Machine-learning estimates, not calculations

When a Ca dopant on a Hf site paired with a Sc dopant on a Hf site ($\mathrm{Ca_{Hf}}$–$\mathrm{Sc_{Hf}}$) in ferroelectric orthorhombic hafnium oxide is calculated with ML-estimated HSE06 hybrid DFT, the pairing energy (neutral pair from neutral constituents, energy cost of separating the pair) is 0.75 eV.
We ran estimated HSE06 hybrid DFT on a C dopant on an Al site paired with an interstitial K atom ($\mathrm{C_{Al}}$–$\mathrm{K_{i}}$) in alpha-alumina and found that its pairing energy (($\mathrm{C_{Al}}$-$\mathrm{K_{i}}$)$^{2-}$ from $\mathrm{C_{Al}}^{3-}$ + $\mathrm{K_{i}}^{+}$, energy cost of separating the pair) is 2.5 eV.
When a substitutional Pt dopant paired with an interstitial Ni atom ($\mathrm{Pt_{Si}}$–$\mathrm{Ni_{i}}$) in diamond cubic silicon is calculated with ML-HSE06 hybrid DFT (remark: shallow levels aren't counted), the ε(0/-) − E$_{v}$ is 0.82 eV.
We ran ML-HSE06 hybrid DFT on Hf on Ga's site next to O on N's site in wurtzite GaN in P63mc and found that its pairing energy (neutral pair from neutral constituents, energy cost of separating the pair) is -0.25 eV.